These calculated values have been blurred a little, so none is exact

approximate HSE06 run on 3C-GaP, Cd_Ga-Te_P pair finished: binding energy (positive if they attract) (Fermi level at the valence band's top) = 0.76 eV
approximate HSE06 run on silicon, nearest-neighbor pair of a chlorine interstitial and carbon at a silicon site finished: binding energy for E_F pinned at the valence band's top = 0.08 eV
approximate HSE06 run on alpha-GaN, N atom at an interstitial site next to a N atom at an interstitial site finished: E_B (neutral) = 2.16 eV
approximate HSE06 run on HfO2 (P21/c), Cr in interstitial configuration carrying total charge +3, monoclinic, unpaired electrons: 3 finished: activation energy for migration (along [1 0 1]) = 2.61 eV
approximate HSE06 run on beta-Si3N4, Ge on the Si sublattice with one Ti atom in place of a host Si atom as its nearest neighbour (remark: Ge_Si–Ti_Si(-3) has rearranged away from the named sites; some electrons of Ge_Si–Ti_Si(-3) may be the host's own) finished: CBM-referenced depth of ε(-1/-3) = 0.91 eV
approximate HSE06 run on c-In2O3, hafnium on the indium site next to a V_O vacancy finished: ε(+3/+2) above the valence band maximum = 2.39 eV
approximate r2SCAN run on LiTaO3, +2 state of Pt_i, rhombohedral finished: migration barrier (in all three dimensions) = 1.66 eV
approximate HSE06 run on SnO2 (P42/mnm), interstitially diffusing Ge carrying total charge +4, rutile finished: migration barrier (along [0 0 1]) = 0.03 eV
approximate HSE06 run on monoclinic ZrO2, nearest-neighbor pair of Mg at a Zr site and Al replacing a Zr atom finished: binding energy with the Fermi level at the conduction band's bottom = 0.2 eV
approximate HSE06 run on wurtzite AlN (P63mc), nearest-neighbor pair of a H atom at an interstitial site and a Li atom occupying an Al site finished: binding energy (positive if they attract) (Li_Al(0) + H_i(+1) → Li_Al–H_i(+1)) = 1.69 eV
approximate HSE06 run on α-Al2O3, hafnium substituting for aluminum next to a zirconium atom occupying an aluminum site (remark: some electrons of Hf_Al–Zr_Al(-3) may be the host's own; some electrons of Hf_Al(-2) may be the host's own) finished: binding energy of the pair in charge state -3 = 1.76 eV
approximate HSE06 run on rock-salt MgO, diffusing Cl interstitials in the -1 charge state finished: migration enthalpy (in all three dimensions) = 1.15 eV
approximate HSE06 run on 4H-SiC (P63mc), S_C-C_i pair (remark: S_C–C_i(+2) is lower with its parts further apart) finished: binding energy of the complex formed via S_C(+2) + C_i(0) → S_C–C_i(+2) = -0.46 eV
approximate HSE06 run on zircon, ZrSiO4, N on O's site next to a vacancy of O finished: binding energy associated with N_O(+1) + v_O(+2) → N_O–v_O(+3) = 0.31 eV
approximate HSE06 run on zinc-blende AlAs, first-neighbour pair formed by a single Al vacancy and the C_As substitutional defect (remark: C_As–v_Al(0) can rearrange into a lower defect; C_As–v_Al can rearrange into a lower defect; v_Al can rearrange into a lower defect) finished: charge-neutral pair binding energy = 0.36 eV
approximate HSE06 run on zircon-type HfSiO4, F in place of one O atom paired with a F atom occupying an O site (remark: F_O–F_O(0) has rearranged away from the named sites; the host may rearrange around F_O–F_O(0)) finished: binding energy (positive if they attract) (between neutral defects) = 2.77 eV
approximate HSE06 run on α-quartz SiO2, Ge-on-Si substitution next to the N_O substitutional defect finished: binding energy (positive if they attract) (Ge_Si(0) + N_O(+1) + h⁺ → Ge_Si–N_O(+2)) = 0.59 eV
approximate HSE06 run on β-Ga2O3, Na interstitial [+1] finished: hopping barrier for long-range diffusion (along [0 1 0]) = 0.8 eV
approximate r2SCAN run on SnO (P4/nmm), migration of interstitial F, tetragonal, charge -1 finished: rate-limiting migration barrier (within the (0 0 1) plane) = 0.42 eV
approximate HSE06 run on germanium, nearest-neighbor pair of a F interstitial and interstitial F finished: energy lowering upon pairing, F_i(-1) + F_i(+1) → F_i–F_i(0) = 0.52 eV
approximate HSE06 run on HfZrO4 (Pc), Al_Hf substitutional defect in the first coordination shell of W on the Hf sublattice, an ordered alloy finished: (+1/0) level measured from the valence band maximum = 3.17 eV
approximate HSE06 run on cubic Y2O3 (Ia-3), O vacancy finished: ε(+2/+1) − E_V = 2.64 eV
approximate HSE06 run on diamond (C), O on C's site next to S on C's site (remark: O_C–S_C(-1) has rearranged away from the named sites) finished: binding energy for O_C(-1) + S_C(0) → O_C–S_C(-1) = 6.13 eV
approximate HSE06 run on hexagonal La2O3, nearest-neighbor pair of Al in place of one La atom and an Al_La substitution finished: pair binding energy (Al_La(0) + Al_La(+1) → Al_La–Al_La(+1)) = -0.17 eV
approximate HSE06 run on Y3Al5O12 (Ia-3d), Cl atom at an interstitial site [-1], garnet (remark: In r2SCAN a form with the displaced host atom further from the guest, or the host further rearranged, lies up to 0.7 eV below the lowest compact form) finished: long-range migration barrier (along [1 -1 1]) = 1.09 eV
approximate HSE06 run on fluorite CaF2, missing Ca atom finished: -1/-2 thermodynamic level (from VBM) = 2.15 eV
approximate HSE06 run on zinc-blende InP, substitutional C on the P sublattice beside Be on the In site finished: binding energy of the neutral pair = -0.12 eV
approximate HSE06 run on 2H-MoS2, N-on-S substitution as a nearest neighbour of Ti on the Mo sublattice finished: -1/-2 thermodynamic level (from VBM) = 0.66 eV
approximate HSE06 run on zinc-blende GaAs, B occupying one Ga site in the first coordination shell of substitutional Mg on the Ga site finished: complex binding energy for total charge -1 = 0.17 eV
approximate HSE06 run on tetragonal SrTiO3, Mg on Ti's site next to Sc on Ti's site (remark: sensitive to the host's soft mode; the perfect host can distort, which the reference lacks; Mg_Ti–Sc_Ti(0) has rearranged away from the named sites; the host may rearrange around Mg_Ti–Sc_Ti(0); the host may rearrange around Mg_Ti(0)) finished: binding energy of the complex formed via Mg_Ti(0) + Sc_Ti(-1) + h⁺ → Mg_Ti–Sc_Ti(0) = 0.16 eV
approximate HSE06 run on InGaZnO4 (P2/m), one W atom in place of a host In atom directly beside one Sn atom in place of a host In atom, an ordered alloy (remark: Sn_In–W_In(+4) may not be converged; W_In(+3) may not be converged) finished: Fermi-level-dependent binding energy at mid-gap = -0.73 eV
approximate HSE06 run on zinc-blende CdTe, +1 state of diffusing In interstitials finished: rate-limiting migration barrier (in all three dimensions) = 0.69 eV